crystal  space group  system  functional  remark  VBM depth below vacuum [eV]
SnPdSeS2  C2/m  (20-1) surface, from the bulk band edges  ML-HSE06  -  6.19
Y2NiHfO6  P21/c  (111) surface, from the bulk band edges  ML-r2SCAN  -  6.31
C9H20Cl2N2O5Pt  P-1  (1-10) surface, from the bulk band edges  ML-HSE06  -  6.38
SrLu2O4  Pnma  (100) surface, from the bulk band edges  ML-HSE06  -  4.29
Sn7IrO16  Immm  (100) surface, from the bulk band edges  ML-r2SCAN  -  7.00
Bi2O2S (bismuth oxysulphide)  C2/c  (11-1) surface, from the bulk band edges  ML-r2SCAN+rVV10  -  4.91
NaLiO  C2/m  (001) surface, from the bulk band edges  ML-r2SCAN  -  2.96
Ba2Al2Co4S9  P1  (2-10) surface, from the bulk band edges  ML-r2SCAN  -  5.20
HfNdSbO6  P312  (10-11) surface, from the bulk band edges  ML-r2SCAN  4f levels left out  7.42
RuIn2NbH7  P6_3/mmc  (10-10) surface, from the bulk band edges  ML-r2SCAN  -  4.31
TaSrF7  P2_1/m  (201) surface, from the bulk band edges  ML-HSE06  -  11.19
Sn6ZnTeO10  C2221  (011) surface, from the bulk band edges  ML-HSE06  -  5.70
CdMgTe2  Pmc2_1  (102) surface, from the bulk band edges  ML-HSE06  -  6.07
TiNiLa2O6  R-3  (2-1-16) surface, from the bulk band edges  ML-r2SCAN+U  -  5.90
Ta3Zr2PO14  P-3m1  (10-11) surface, from the bulk band edges  ML-r2SCAN  -  8.35
NaHfF5  Immm  (010) surface, from the bulk band edges  ML-r2SCAN  -  9.45